# Learned estimates of DFT results for known or invented materials

According to ML-HSE, CrInO₃ (space group #194) has an electronic permittivity of 4.56.
At the ML-HSE level, NaCu₂AcF₈ (space group #97) shows an electronic permittivity of 2.23.